Estimated by a model fitted to DFT

ML-predicted r2SCAN+rVV10 gives Pt(001) bonded to scheelite-type HfGeO$_{4}$(112) (remark: this method failed a lab check: a work of adhesion's change between two substrates) an ideal work of separation of 1.7 J m⁻². ML-predicted r2SCAN+rVV10 gives a film of tetragonal BaHfN$_{2}$(001) on hexagonal GaN(10$\bar{1}$0) an ideal work of separation of 0.9 J m⁻². ML-predicted r2SCAN+rVV10 predicts that a film of fcc Au(111) on tetragonal Nb$_{5}$Si$_{3}$(100) has an ideal work of separation of 3.4 J m⁻². ML-predicted r2SCAN+rVV10 predicts that a film of pyrochlore La$_{2}$Zr$_{2}$O$_{7}$(110) on fluorite ThO$_{2}$(111) has an ideal work of separation of 0.9 J m⁻². ML-predicted r2SCAN+rVV10 predicts that a film of defect chalcopyrite ZnIn$_{2}$Se$_{4}$(100) on orthorhombic Sr$_{2}$Nb$_{2}$O$_{7}$(010) has an ideal work of separation of 0.2 J m⁻². ML-predicted r2SCAN+rVV10 gives Ga(010) bonded to Co2Si-type Ni$_{2}$Si(210) (remark: this method has passed no lab check, and failed one on pairs that react) an ideal work of separation of 2.7 J m⁻². ML-predicted r2SCAN+rVV10 gives a film of fcc Ag(111) on hexagonal WC(11$\bar{2}$0) an ideal work of separation of 2.6 J m⁻². ML-predicted r2SCAN+rVV10 predicts that CuPd(110) bonded to matlockite-type LaOCl(001) (remark: this method failed a lab check: a work of adhesion's change between two substrates) has an ideal work of separation of 0.7 J m⁻². ML-predicted r2SCAN+rVV10 gives a film of cubic ScSb(100) on cubic Ir$_{3}$Ge$_{7}$(110) an ideal work of separation of 1.6 J m⁻². ML-predicted r2SCAN+rVV10 predicts that Tl(0001) bonded to scheelite-type PbWO$_{4}$(001) (remark: this method failed a lab check: a work of adhesion's change between two substrates) has an ideal work of separation of 0.5 J m⁻². ML-predicted r2SCAN+rVV10 gives a film of fcc Rh(111) on cubic LiBr(100) (remark: this method failed a lab check: work of separation) an ideal work of separation of 0.7 J m⁻². ML-predicted r2SCAN+rVV10 predicts that a film of cubic YSb(100) on orthorhombic NiSi(111) has an ideal work of separation of 2 J m⁻². ML-predicted r2SCAN+rVV10 predicts that a film of orthorhombic Ni$_{2}$Ge(001) on tetragonal NbP(101) has an ideal work of separation of 3.7 J m⁻². ML-predicted r2SCAN+rVV10 predicts that a film of bcc Na(110) on rhombohedral Bi$_{4}$Se$_{3}$(0001) has an ideal work of separation of 0.9 J m⁻². ML-predicted r2SCAN+rVV10 gives a film of hexagonal YGa$_{2}$(0001) on β-K$_{2}$SO$_{4}$(001) (remark: this method failed a lab check: work of separation) an ideal work of separation of 0.6 J m⁻². ML-predicted r2SCAN+rVV10 gives Cu(001) bonded to W5Si3-type Mo$_{5}$Si$_{3}$(101) (remark: this method has passed no lab check, and failed one on pairs that react) an ideal work of separation of 3.6 J m⁻². ML-predicted r2SCAN+rVV10 gives a film of tetragonal PdS(001) on cubic SrSe(100) an ideal work of separation of 0.9 J m⁻². ML-predicted r2SCAN+rVV10 predicts that a film of C15 LuIr$_{2}$(111) on cubic LaNi$_{2}$(111) has an ideal work of separation of 4.1 J m⁻². ML-predicted r2SCAN+rVV10 gives a film of hexagonal ZrNi$_{3}$(10$\bar{1}$0) on antiperovskite Ti$_{3}$InN(100) an ideal work of separation of 4.1 J m⁻². ML-predicted r2SCAN+rVV10 predicts that I4/mcm W5Si3(100) on P42/mnm Bi2MgO6(100) (remark: this method failed a lab check: work of separation) has an ideal work of separation of 4.9 J m⁻². ML-predicted r2SCAN+rVV10 gives Ni(001) bonded to lithiophosphate-type Li$_{3}$PO$_{4}$(110) (remark: this method failed a lab check: a work of adhesion's change between two substrates) an ideal work of separation of 0.7 J m⁻². ML-predicted r2SCAN+rVV10 gives Cmcm VB(001) on R-3m RbDyO2(10-11) (remark: this method failed a lab check: work of separation) an ideal work of separation of 0.6 J m⁻². ML-predicted r2SCAN+rVV10 predicts that a film of C40 TaGe$_{2}$(10$\bar{1}$0) on PuBr3-type DyCl$_{3}$(001) (remark: this method failed a lab check: work of separation) has an ideal work of separation of 0.8 J m⁻². ML-predicted r2SCAN+rVV10 gives P42/nmc ZrO2(100) on I4/mmm Ca2ZnN2(001) an ideal work of separation of 2 J m⁻².